Predictions of a model fitted to DFT for possibly hypothetical materials:

## Pb₂NaNO₆ in P2₁/c, (101̄) face, from the bulk band edges
ML-r²SCAN results
E_vac − E_VBM: 5.76 eV

## Na₈H₄N₄O₂Pb in C222₁, (010) face, from the bulk band edges
ML-r2SCAN+rVV10 results
E_vac − E_VBM: 3.14 eV

## C5H12ClGaO in P21/c, (100) surface, from the bulk band edges
ML-r²SCAN results
E_vac − E_VBM: 6.16 eV

## Al₃In₂As₅ in Imm2, (010) face, from the bulk band edges
ML-r²SCAN results
E_vac − E_VBM: 5.28 eV

## TiMgN₂ in Pmmn, (010) face, from the bulk band edges
ML-r²SCAN results
E_vac − E_VBM: 4.34 eV

## CaRbAs in P6₃/mmc, (213̄0) face, from the bulk band edges
ML-r²SCAN results
E_vac − E_VBM: 2.74 eV

## Zn2As3PO8 in P21/c, (001) surface, from the bulk band edges
ML-HSE results
E_vac − E_VBM: 7.12 eV

## Ag2NaRbO3 in P21/c, (100) surface, from the bulk band edges
ML-HSE results
E_vac − E_VBM: 3.90 eV

## NbLuO₄ in C2/c, (111) face, from the bulk band edges
ML-HSE results
E_vac − E_VBM: 8.07 eV

## Ba₄Ag₃H₉C₆S₁₅ in I4̄m2, (100) face, from the bulk band edges
ML-r2SCAN+rVV10 results
E_vac − E_VBM: 5.22 eV

## Ta₆BaO₁₆ in Amm2, (010) face, from the bulk band edges
ML-r²SCAN results
E_vac − E_VBM: 6.46 eV

## inverse perovskite Sr₃GeO in Pnma, (001) face, from the bulk band edges
ML-HSE results
E_vac − E_VBM: 1.83 eV

## MgF₂ in P2₁/c, (001) face, from the bulk band edges
ML-r²SCAN results
E_vac − E_VBM: 9.98 eV

## Be₃ZnSe₄ in R3m, (112̄3) face, from the bulk band edges
ML-r²SCAN results
E_vac − E_VBM: 5.64 eV

## SrTm2O4 in Pnma, (010) surface, from the bulk band edges
ML-r²SCAN results
remark: 4f levels left out
E_vac − E_VBM: 4.79 eV

## ZnCu₂GeS₄ in I4̄2m, (110) face, from the bulk band edges
ML-r²SCAN results
E_vac − E_VBM: 5.54 eV